{"formula": "CaNb2SiC", "sg": "Cmcm", "xc": "ML-r2SCAN", "DOS(EF) [per eV per atom]": 0.48}
{"formula": "Zr3Sc3Zn3Ru2Rh", "sg": "Amm2", "xc": "ML-r2SCAN", "DOS(EF) [per eV per atom]": 0.7}
{"formula": "Rh2CuZn5", "sg": "R32", "xc": "ML-r2SCAN", "DOS(EF) [per eV per atom]": 0.36}
{"formula": "Th4Au3", "sg": "I4/mmm", "xc": "ML-r2SCAN", "DOS(EF) [per eV per atom]": 0.9}
{"formula": "BaPtTaO6", "sg": "P312", "xc": "ML-r2SCAN", "DOS(EF) [per eV per atom]": 0.25}
{"formula": "TiNbAl", "sg": "Fmm2", "xc": "ML-r2SCAN", "DOS(EF) [per eV per atom]": 0.69}
{"formula": "Ba12CuPd7", "sg": "R-3", "xc": "ML-r2SCAN", "DOS(EF) [per eV per atom]": 0.54}
{"formula": "Ca3Sc5", "sg": "P-62m", "xc": "ML-r2SCAN", "DOS(EF) [per eV per atom]": 0.8}
{"formula": "Li2B", "sg": "Fddd", "xc": "ML-r2SCAN", "DOS(EF) [per eV per atom]": 0.23}
{"formula": "VCoRhGa", "sg": "F-43m", "xc": "ML-r2SCAN", "DOS(EF) [per eV per atom]": 0.19}
{"formula": "Sc5In", "sg": "Cmmm", "xc": "ML-r2SCAN", "DOS(EF) [per eV per atom]": 0.8}
{"formula": "Y6Zn3Si4Ni6Ru5", "sg": "P-421m", "xc": "ML-r2SCAN", "DOS(EF) [per eV per atom]": 0.44}
{"formula": "La2Cu2Hf3", "sg": "Cmcm", "xc": "ML-r2SCAN", "DOS(EF) [per eV per atom]": 1.0}
{"formula": "PdAsTe4", "sg": "P2/m", "xc": "ML-r2SCAN+rVV10", "DOS(EF) [per eV per atom]": 0.50}
{"formula": "Mg5AgZn4", "sg": "P4/mmm", "xc": "ML-r2SCAN", "DOS(EF) [per eV per atom]": 0.28}
{"formula": "Zr4PtGa3", "sg": "Pmm2", "xc": "ML-r2SCAN", "DOS(EF) [per eV per atom]": 0.62}
{"formula": "La4Mg3Ru", "sg": "Fm-3m", "xc": "ML-r2SCAN", "DOS(EF) [per eV per atom]": 0.9}
{"formula": "LaZrZn11Ga6Pd", "sg": "C2/m", "xc": "ML-r2SCAN", "DOS(EF) [per eV per atom]": 0.24}
{"formula": "V5Pd11", "sg": "P4mm", "xc": "ML-r2SCAN", "DOS(EF) [per eV per atom]": 0.8}
{"formula": "Nb2Au5", "sg": "C2/c", "xc": "ML-r2SCAN", "DOS(EF) [per eV per atom]": 0.52}
{"formula": "Fe3SiNd2", "sg": "P-3m1", "xc": "ML-r2SCAN", "DOS(EF) [per eV per atom]": 0.57}
{"formula": "Ca10Zr2Cr3As6N9", "sg": "Pm", "xc": "ML-r2SCAN", "DOS(EF) [per eV per atom]": 0.12}
{"formula": "Ta3NiIn3Ge2", "sg": "P-62m", "xc": "ML-r2SCAN", "DOS(EF) [per eV per atom]": 0.47}
{"formula": "FeRu2Sc4", "sg": "I4/mmm", "xc": "ML-r2SCAN", "DOS(EF) [per eV per atom]": 0.29}